# Learned estimates of DFT results for possibly hypothetical materials (not calculations)

Calculations on KAc3GeTe3 [P21/m] with ML-r2SCAN+rVV10 yield a hole mass of 0.89 m_e.
Calculations on KTl(BH4)2 [#166] with ML-r2SCAN yield a hole mass of 1.20 m_e.
Calculations on CoAl5(BO3)6 [Pmm2] with ML-r2SCAN yield a hole mass of 5.2 m_e.
With ML-r2SCAN+rVV10, we obtain for C12H17N3O3 [#2] a hole mass of 9.4 m_e.
Calculations on hafnium tetrachloride (HfCl4) [#88] with ML-r2SCAN+rVV10 yield a hole mass of 4.0 m_e.
Calculations on Si16Te7SN16 [C2221] with ML-r2SCAN yield a hole mass of 1.07 m_e.
With ML-r2SCAN+rVV10, we obtain for ordered Sn7.5Ge1.5PbS12 [#9] a hole mass of 2.08 m_e.
Calculations on LaY3Hf2Ta2N10 [#38] with ML-r2SCAN yield a hole mass of 0.89 m_e.
Calculations on KInTeS4 [#147] with ML-r2SCAN+rVV10 yield a hole mass of 2.03 m_e.
Calculations on Sr2MnTe3 [#85] with ML-r2SCAN+rVV10 yield a hole mass of 2.24 m_e.
Calculations on K30Si6Pt4O35 [Aem2] with ML-r2SCAN yield a hole mass of 25.7 m_e.
With ML-r2SCAN+U, we obtain for Li3Cu4O8 [#166] a hole mass of 3.4 m_e.
With an ML model of a calculation of effective masses (r2SCAN on HSE06's structure, without spin-orbit coupling), we obtain for strontium peroxide (SrO2) [#139] a mean hole mass of 2.44 mₑ.
With ML-r2SCAN+rVV10, we obtain for Sr2InAlSe5 [#36] a hole mass of 1.45 m_e.
With ML-r2SCAN+U, we obtain for TlCoInF6 [#74] a hole mass of 16.6 m_e.
Calculations on CaLa2SnO6 [#14] with ML-r2SCAN+rVV10, averaged at 300 K yield a mean hole mass of 2.88 mₑ.